Surrogate-model predictions

Within surrogate HSE06, the nearest-neighbour configuration of an interstitial Cl atom and W at a site normally held by Y in cubic Y2O3 (Ia-3) (remark: shallow levels aren't counted) is found to have an energy of the -1/-2 transition below the conduction band bottom of 0.3 eV.
Within surrogate HSE06, Ba on Zr's site next to Mg on Zr's site in monoclinic ZrO2 (remark: shallow levels aren't counted) is found to have an energy of the -2/-4 transition below the conduction band bottom of 2.73 eV.
The 1NN complex of a single C atom replacing La with the Mn interstitial in hexagonal La2O3 was studied in ML-estimated HSE06 (remark: shallow levels aren't counted), where its +4/+3 thermodynamic level below the CBM equals 3.03 eV.
Within ML-predicted HSE06, Se on N's site next to interstitial O in wurtzite AlN (remark: shallow levels aren't counted) is found to have a depth of the +1/-1 level below the CBM of 3 eV.
Within ML-estimated HSE06, I on O's site next to Zr on Si's site in alpha-quartz SiO2 (P3221) (remark: shallow levels aren't counted) is found to have a 0/-1 thermodynamic level below the CBM of 0.79 eV.
A complex of a Cu interstitial and a F interstitial in monoclinic HfO2 (P21/c) was studied in ML-estimated HSE06 (remark: shallow levels aren't counted), where its ε(0/-2) measured down from the conduction band edge equals 0.63 eV.
Be on La's site next to interstitial La in rhombohedral perovskite LaAlO3 was studied in ML-estimated HSE06 (remark: shallow levels aren't counted), where its +2/+1 thermodynamic level below the CBM equals 1.13 eV.
Within ML-HSE06, Sr substituting for Zr and a single Zr vacancy side by side in Hf0.5Zr0.5O2 in hafnia's polar orthorhombic form, with Hf and Zr in alternate (001) planes (remark: shallow levels aren't counted) is found to have a CBM-referenced depth of ε(-2/-4) of 3.55 eV.
Within surrogate HSE06, In on Al's site next to Si on Al's site in α-Al2O3 (remark: shallow levels aren't counted) is found to have a E_C − ε(+1/-1) of 1.34 eV.
Within ML-estimated HSE06, the nearest-neighbour pair of Be at a site normally held by Hf and one H atom in an interstitial position in hafnon, HfSiO4 (remark: shallow levels aren't counted) is found to have a charge transition level (+2/+1) below the conduction band minimum of 7.16 eV.
Within ML-estimated HSE06, a complex of Ag at an In site and a Sb_Zn substitution in InGaZnO4 (P2/m) (an ordered alloy) (remark: shallow levels aren't counted) is found to have a transition level below conduction band (+2/+1) of 2.42 eV.
The Cu_i defect paired with a vacancy left by a missing Si atom at nearest-neighbour distance in 4H-SiC was studied in ML-estimated HSE06 (remark: shallow levels aren't counted), where its depth of the +1/0 level below the CBM equals 2.9 eV.
The nearest-neighbour configuration of substitutional C on the S site and a single Mg atom replacing Zn in zinc-blende ZnS was studied in ML-estimated HSE06 (remark: shallow levels aren't counted), where its +2/0 transition level relative to the CBM (downward) equals 2.98 eV.
A vacancy on the Ge site beside Ca in place of one Ge atom in alpha-quartz GeO2 was studied in surrogate HSE06 (remark: shallow levels aren't counted), where its -3/-4 transition level relative to the CBM (downward) equals 0.49 eV.
Within ML-predicted HSE06, substitutional O on the N sublattice beside an In atom occupying a B site in hexagonal BN (remark: shallow levels aren't counted) is found to have a 0/-1 transition level relative to the CBM (downward) of 1.68 eV.